Estimated by a model fitted to DFT

Task: estimate the ML-estimated r2SCAN+rVV10 result for the Ti(10-10)/TiO2(101) (I4_1/amd) interface (remark: this method failed a lab check: work of separation).
Answer: work of separation per unit area 3.4 J/m²

Q: What does ML-estimated r2SCAN+rVV10 give for the Ag(111)/Tc(0001) interface?
A: The work of separation per unit area is 3.1 J/m².

Task: estimate the ML-estimated r2SCAN+rVV10 result for the fcc Co(110)/NaLuS2(0001) interface (remark: this method failed a lab check: work of separation).
Answer: work of separation per unit area 0.4 J/m²

Q: What does ML-estimated r2SCAN+rVV10 give for NiAl(110) on YAlO3(010) (orthorhombic perovskite structure) (remark: this method failed a lab check: a work of adhesion's change between two substrates)?
A: The interface separation energy is 2 J/m².

Task: estimate the ML-estimated r2SCAN+rVV10 result for Ba(110) in contact with W2C(101) (remark: this method has passed no lab check, and failed one on pairs that react).
Answer: interface separation energy 2.2 J/m²

Q: What does ML-estimated r2SCAN+rVV10 give for the Co2B(101)/Rb2S(110) interface (remark: this method failed a lab check: work of separation)?
A: The work of separation per unit area is 0.9 J/m².

Task: estimate the ML-estimated r2SCAN+rVV10 result for the Ir2Si(010)/NbB(010) interface.
Answer: work of separation per unit area 5.2 J/m²

Task: estimate the ML-estimated r2SCAN+rVV10 result for the PtSn(10-11)/Gd3BiO3(001) interface (remark: this method failed a lab check: work of separation).
Answer: work of separation per unit area 1.8 J/m²

Q: What does ML-estimated r2SCAN+rVV10 give for the LuMg(110)/Sn(101) interface?
A: The work of separation per unit area is 2.1 J/m².

Task: estimate the ML-estimated r2SCAN+rVV10 result for the BaZnO2(10-12)/SnF3(100) interface.
Answer: work of separation per unit area 1.5 J/m²

Task: estimate the ML-estimated r2SCAN+rVV10 result for P63/mmc Cd(10-10) on Fm-3m Ir(110).
Answer: work of separation per unit area 3.4 J/m²

Task: estimate the ML-estimated r2SCAN+rVV10 result for La(001) in contact with tungsten carbide-type TaN(10−10) (remark: this method has passed no lab check, and failed one on pairs that react).
Answer: interface separation energy 2.6 J/m²